Machine-learning estimates, not calculations

| Compound | Functional | Remark | Work of separation [J m⁻²] |
|---|---|---|---|
| fcc Pd (100)/orthorhombic BiInO3 (110) interface | surrogate r²SCAN+rVV10 | this method failed a lab check: work of separation | 1.1 |
| cubic ZrRu (111)/cubic ScSb (100) interface | surrogate r²SCAN+rVV10 | - | 2.7 |
| P-3m1 HfSe2(0001) on I4/mmm Bi2O2Se(101) | surrogate r²SCAN+rVV10 | - | 0.3 |
| CuAu (101)/rock salt-structured NbN (110) interface | surrogate r²SCAN+rVV10 | this method has passed no lab check, and failed one on pairs that react | 2.8 |
| orthorhombic AlGaN2 (100) [wurtzite (11-20)]/trigonal AlPO4 (10-10) interface | surrogate r²SCAN+rVV10 | - | 1.5 |
| orthorhombic SrSn (111)/hexagonal InGaO3 (10-10) interface | surrogate r²SCAN+rVV10 | this method failed a lab check: work of separation | 1.3 |
| bcc K (111)/hexagonal Cd (0001) interface | surrogate r²SCAN+rVV10 | - | 0.6 |
| P42/mnm RuO2(100) on P63/mmc Nb2GaC(10-10) | surrogate r²SCAN+rVV10 | - | 2.7 |
| cubic RuAl (111)/monoclinic HfZrO4 (001) [ferroelectric hafnia (100)] interface | surrogate r²SCAN+rVV10 | this method failed a lab check: work of separation | 2.1 |
| rhombohedral KDyS2 (10-14)/matlockite-type PbBrF (001) interface | surrogate r²SCAN+rVV10 | - | 0.5 |
| C15 YPt2 (100)/cubic LaRh2 (100) interface | surrogate r²SCAN+rVV10 | - | 4.3 |
| rutile RuO2 (100)/orthorhombic Pd2B (110) interface | surrogate r²SCAN+rVV10 | - | 2 |
| Fd-3m YNi2(110) on Cmcm CsCuO(100) | surrogate r²SCAN+rVV10 | this method failed a lab check: work of separation | 1.5 |
| rhombohedral B6As (0001)/orthorhombic AlGaN2 (010) [wurtzite (10-10)] interface | surrogate r²SCAN+rVV10 | - | 3.7 |
| hexagonal Re (0001)/B2 YAg (110) interface | surrogate r²SCAN+rVV10 | - | 3.3 |
| cubic FeNi3 (111)/hexagonal Cd (0001) interface | surrogate r²SCAN+rVV10 | - | 2.4 |